Machine-learning estimates, not calculations

| Formula | Functional | Remark | W_sep [J m⁻²] |
|---|---|---|---|
| β-Co(100) covered by Pt(100) | ML-r2SCAN+rVV10 | - | 5.05 |
| NiSi(001) covered by In(001) | ML-r2SCAN+rVV10 | - | 1.87 |
| BaBiO3(111) covered by CsBr(110) | ML-r2SCAN+rVV10 | - | 0.54 |
| TiAl3(101) covered by TiAl(001) | ML-r2SCAN+rVV10 | - | 3.79 |
| I-42d AgAlSe2(101) on F-43m TiNiSn(110) | ML-r2SCAN+rVV10 | - | 1.58 |
| BaAgSb(0001) covered by Mg2Sn(111) | ML-r2SCAN+rVV10 | - | 0.89 |
| K3Bi(10-10) covered by ilmenite-type CaSnO3(01-12) | ML-r2SCAN+rVV10 | - | 0.6 |
| PdCu3(100) covered by PdSi(011) | ML-r2SCAN+rVV10 | - | 3.03 |
| Pm-3m TmAu(110) on Fm-3m Cu(100) | ML-r2SCAN+rVV10 | - | 2.87 |
| KLuS2(10-14) covered by CoAl(110) | ML-r2SCAN+rVV10 | this method failed a lab check: work of separation | 0.74 |
| P63/mmc Mg(10-10) on Fm-3m LaMg3(111) | ML-r2SCAN+rVV10 | - | 1.56 |
| GdSb(100) covered by WN(10-10) | ML-r2SCAN+rVV10 | - | 1.66 |
| AgInO2(01-12) covered by TaNi2(001) | ML-r2SCAN+rVV10 | this method failed a lab check: work of separation | 2.5 |
| Li2CO3(001) covered by Cd(0001) | ML-r2SCAN+rVV10 | this method failed a lab check: a work of adhesion's change between two substrates | 0.37 |
| P-3m1 Ta2C(01-11) on Pnma SrRuO3(100) | ML-r2SCAN+rVV10 | - | 3.71 |
| TaN(10-10) [P-6m2] covered by hexagonal La(0001) | ML-r2SCAN+rVV10 | - | 2.71 |
| P-3m1 PtTe2(0001) on P213 CoSi(111) | ML-r2SCAN+rVV10 | - | 1.71 |
| Pnma PtGe(001) on P-3m1 Ti2O(10-10) | ML-r2SCAN+rVV10 | - | 3.9 |
| Fm-3m Co2FeAl(110) on Fm-3m Ag(110) | ML-r2SCAN+rVV10 | - | 2.69 |
| Fm-3m ScB12(110) on Ama2 Sr2SnS4(100) | ML-r2SCAN+rVV10 | this method failed a lab check: work of separation | 1.19 |
| Hf3Si2(100) covered by Pt2Si(101) | ML-r2SCAN+rVV10 | - | 3.77 |
| Pd3Sn(111) covered by hexagonal NbN(10-10) | ML-r2SCAN+rVV10 | - | 1.61 |
| AlF3(10-14) covered by NbIr(100) | ML-r2SCAN+rVV10 | this method failed a lab check: work of separation | 1.32 |
| NbSe2(0001) covered by Fe4N(111) | ML-r2SCAN+rVV10 | - | 2.16 |